Estimates, from a fitted model

For each compound: ML-estimated elastic stiffness constant C11 [GPa]; ML-estimated highest zone-center phonon frequency [cm-1]; ML-estimated bulk modulus [GPa]; ML-estimated formation enthalpy [eV/at.]; ML-estimated linear thermal expansion coefficient [10⁻⁶ K⁻¹]
rubidium hexabromoplatinate: 20.5, 238, 13.9, -1.19, 42.4
Ir$_{0.9}$Rh$_{0.1}$: 567, 206, 339, 0.00, 6.7
HoSi4Ni3Ru: 268, 468, 170, -0.69, 10.8
ErGa3As4: 111, 268, 71, -0.61, 8.0
Sr$_{9}$YAl$_{9}$N$_{16}$: 175, 822, 110, -1.35, 9.0
Rb3CdCl5: 31.4, 237, 16.1, -2.01, 31.5
Al$_{2}$O$_{2.82}$N$_{0.18}$: 389, 903, 220, -3.34, 6.3
Na$_{2}$Sc$_{8}$C$_{3}$F$_{14}$: 189, 728, 91, -3.30, 13.5
Sn0.96Ge0.04: 69, 167, 48.7, -0.02, 14.9
VRu2Ge: 395, 259, 253, -0.44, 9.2
Al$_{2}$Mn: 199, 372, 97, -0.22, 15.3
Ta$_{3}$Ge: 329, 205, 200, -0.24, 6.5
Ga$_{2.81}$Cu$_{1.19}$: 138, 245, 91, -0.11, 17.9
Rb2AgBiBr6: 40.1, 179, 23.4, -1.22, 25.2
NdSbPt: 170, 160, 111, -1.25, 11.1
Ni$_{3}$As: 237, 302, 177, -0.32, 14.5
Ti0.44V0.56: 161, 297, 131, -0.01, 8.6
Ce2AlCu2Sb5: 121, 248, 68, -0.67, 14.8
Pd0.55Ag0.45: 196, 197, 150, -0.07, 13.7
Rb$_{3}$GeI$_{5}$: 22.4, 154, 10.4, -1.21, 37.9
Cs$_{4}$BaGaF$_{9}$: 53, 459, 31.2, -3.27, 27.1
SmSb12Ru4: 175, 238, 100, -0.35, 10.5
CuAl$_{0.45}$Cr$_{0.55}$O$_{2}$: 264, 772, 167, -2.02, 6.8
Co5O12Y3 (Ia-3d): 299, 729, 188, -2.37, 8.2
Ge(WO$_{4}$)$_{2}$: 140, 1068, 66, -2.08, 0.4
CaRh$_{2}$As$_{2}$: 176, 268, 103, -0.82, 14.6
trigonal Rb$_{3}$LiCr$_{2}$O$_{8}$ (P$\bar{3}$m1): 50.0, 965, 28.0, -2.09, 31.8
K$_{4}$TmCd$_{3}$F$_{13}$: 95, 509, 49.4, -3.03, 17.5
Pr$_{2}$Tl$_{17}$: 53, 116, 38.6, -0.16, 26.2
Ag$_{0.82}$Au$_{0.18}$: 140, 163, 115, -0.03, 17.6
Ba$_{3}$NbLi$_{3}$I$_{9}$Cl$_{5}$: 25.2, 324, 17.3, -1.77, 29.9
hexagonal ZrTlAu (P$\bar{6}$2m): 180, 167, 111, -0.43, 10.9